Estimated by a model fitted to DFT

Calculations on Au (111) with a W<sub>2</sub>B (001) overlayer with surrogate r²SCAN+rVV10 yield a work of separation of 3.9 J/m2.

With surrogate r²SCAN+rVV10, we obtain for KPrO<sub>2</sub> (0001) with a Mg (0001) overlayer (remark: this method failed a lab check: work of separation) a work of separation of 0.3 J/m2.

Calculations on ZrS<sub>3</sub> (001) with a Pb (100) overlayer with surrogate r²SCAN+rVV10 (remark: this method failed a lab check: work of separation) yield a work of separation of 0.4 J/m2.

With surrogate r²SCAN+rVV10, we obtain for Im-3m W(100) on Pm-3n Mo3Ga(100) a work of separation of 5.7 J/m2.

Calculations on monoclinic BiVO<sub>4</sub> (010) with a PdGa (100) overlayer with surrogate r²SCAN+rVV10 (remark: this method failed a lab check: work of separation) yield a work of separation of 1.1 J/m2.

With surrogate r²SCAN+rVV10, we obtain for a film of Ni (001) on HfC (001) (rock salt type) (remark: this method has passed no lab check, and failed one on pairs that react) a work of separation of 3.3 J/m2.

With surrogate r²SCAN+rVV10, we obtain for Sr<sub>2</sub>Sn (100) with a ScSi (001) overlayer (remark: this method failed a lab check: work of separation) a work of separation of 1.2 J/m2.

Calculations on PbSb<sub>2</sub>O<sub>6</sub> (11-20) with a ScB<sub>12</sub> (111) overlayer with surrogate r²SCAN+rVV10 (remark: this method failed a lab check: work of separation) yield a work of separation of 3.4 J/m2.

With surrogate r²SCAN+rVV10, we obtain for Mo<sub>3</sub>Ga (110) with a Ti<sub>2</sub>C (110) overlayer a work of separation of 4.3 J/m2.

With surrogate r²SCAN+rVV10, we obtain for Pm-3m HoMg(100) on P63/m Nb3Te4(10-10) a work of separation of 2.2 J/m2.

Calculations on Fd-3m ZnRh2O4(100) on Fm-3m NaBr(110) with surrogate r²SCAN+rVV10 yield a work of separation of 0.9 J/m2.

With surrogate r²SCAN+rVV10, we obtain for In (101) with a MnBi (10-10) overlayer a work of separation of 1 J/m2.

With surrogate r²SCAN+rVV10, we obtain for CsICl<sub>2</sub> (01-12) with a B<sub>6</sub>P (01-12) overlayer a work of separation of 1.7 J/m2.

With surrogate r²SCAN+rVV10, we obtain for Im-3m Mo(111) on Pnma Ni2Ge(101) a work of separation of 4.3 J/m2.

With surrogate r²SCAN+rVV10, we obtain for Imm2 Cu2GeTe3(010) on C2/m NbAs2(001) a work of separation of 1.4 J/m2.

With surrogate r²SCAN+rVV10, we obtain for Nb<sub>3</sub>Ge (100) with a hexagonal NbN (10-10) overlayer a work of separation of 2.7 J/m2.

With surrogate r²SCAN+rVV10, we obtain for GaAs (111)A with a Hf<sub>5</sub>Al<sub>3</sub>N (0001) overlayer (remark: this method failed a lab check: work of separation) a work of separation of 2.9 J/m2.

With surrogate r²SCAN+rVV10, we obtain for NdScO<sub>3</sub> (001) with a HgCdTe<sub>2</sub> (100) [zincblende (110)] overlayer a work of separation of 0.7 J/m2.

Calculations on F-43m BP(110) on P-43m Cu3NbS4(110) with surrogate r²SCAN+rVV10 yield a work of separation of 1.1 J/m2.

Calculations on C2/c NdNbO4(010) on I4/mmm Ba2ZnN2(101) with surrogate r²SCAN+rVV10 yield a work of separation of 0.6 J/m2.

With surrogate r²SCAN+rVV10, we obtain for a film of Ni (001) on Ca-terminated CaSnO<sub>3</sub> (010) (orthorhombic perovskite type) (remark: this method failed a lab check: a work of adhesion's change between two substrates) a work of separation of 1.4 J/m2.

Calculations on β-W (111) with a NdMg<sub>2</sub> (111) overlayer with surrogate r²SCAN+rVV10 yield a work of separation of 3.6 J/m2.

With surrogate r²SCAN+rVV10, we obtain for monoclinic HfO<sub>2</sub> (10-1) with a Ho (10-11) overlayer (remark: this method failed a lab check: work of separation) a work of separation of 2.1 J/m2.

With surrogate r²SCAN+rVV10, we obtain for MgSb<sub>2</sub>O<sub>6</sub> (001) with an YPtSb (100) overlayer a work of separation of 2.9 J/m2.